A machine-learned model estimated all of the following values to approximate the stated functional; they are not calculations or measurements. Some random noise has been added.

In the estimated r2SCAN description of an interstitial Zn atom at the interface of NiP on Si(110) (remark: an idealized interface), the segregation energy (minimum dopant energy over interface sites minus its energy within the semiconductor) is -2.3 eV.
The value we adopt for the estimated HSE06 binding energy (drop in energy from two distant neutral defects to one neutral pair) of the nearest-neighbour pair of the Si-on-O substitution and Ru at an interstitial site in Cu2O (Pn-3m) is about 2.7 eV.
Property: segregation energy per dopant atom; system: a single Al interstitial at the BeAu/Si(001) interface (remark: an idealized interface); estimated r2SCAN value: -3.17 eV.
For the Mo (bcc)/Ge(001) heterointerface hosting Mg at a site normally held by Ge (remark: an idealized interface), the dopant segregation energy at the estimated r2SCAN level of theory is about -1.7 eV.
The estimated HSE06 prediction for the complex binding energy (sum of the two neutral formation energies minus that of the neutral pair) of a defect pair in BAs (F-43m) with F at a site normally held by As next to the Al interstitial is 4.2 eV.
